Estimates for ideal, clean interfaces

ML-r²SCAN+rVV10 run on P4/mmm TiAl(101) on top of C2/m Pt3Si(11-1) finished: work of separation = 4.52 J/m²
ML-r²SCAN+rVV10 run on Pm-3m CuAu3(100) on R-3m NaInSe2(10-14) (remark: this method failed a lab check: work of separation) finished: work of separation = 1.14 J/m²
ML-r²SCAN+rVV10 run on Pnnm CuSe2(001) on Pnma TiSi(210) finished: work of separation = 1.9 J/m²
ML-r²SCAN+rVV10 run on P4/nmm LaOBr(001) on top of P-3m1 SrMg2Sb2(0001) finished: work of separation = 0.32 J/m²
ML-r²SCAN+rVV10 run on P-42_1c Pd4Se(100) on top of Cc Cu2GeS3(010) (remark: this method failed a lab check: work of separation) finished: work of separation = 2.13 J/m²
ML-r²SCAN+rVV10 run on Pm-3m ThRh3(110) on Pn-3m Cu2O(110) (remark: this method failed a lab check: work of separation) finished: work of separation = 3.1 J/m²
ML-r²SCAN+rVV10 run on P4/mmm TiAl(110) on Fm-3m LaTe(100) finished: work of separation = 1.33 J/m²
ML-r²SCAN+rVV10 run on Fd-3m NdMg2(110) on top of R-3m RbHoO2(0001) (remark: this method failed a lab check: work of separation) finished: work of separation = 0.26 J/m²
ML-r²SCAN+rVV10 run on Cmcm ZrGe2(001) on top of Cmce FeSi2(110) (remark: this method failed a lab check: work of separation) finished: work of separation = 2.26 J/m²
ML-r²SCAN+rVV10 run on Fm-3m Th(100) on top of Pm-3m TmAu(111) finished: work of separation = 2.4 J/m²
ML-r²SCAN+rVV10 run on Fm-3m Cu(110) on top of Pnma YF3(101) (remark: this method failed a lab check: work of separation) finished: work of separation = 0.54 J/m²
ML-r²SCAN+rVV10 run on I4/mmm VNi3(001) on top of I-42d CdSiAs2(110) (remark: this method failed a lab check: work of separation) finished: work of separation = 2.88 J/m²